monoclinic Ba4CaHfMg2U2O15 (space group P21, no. 4)
functional: ML-HSE06, on the structure from r²SCAN+U
high-frequency dielectric constant: 3.84

monoclinic Sb2TeSe2 (space group C2/m, no. 12)
functional: ML-r²SCAN+rVV10
bulk modulus K: 24.3 GPa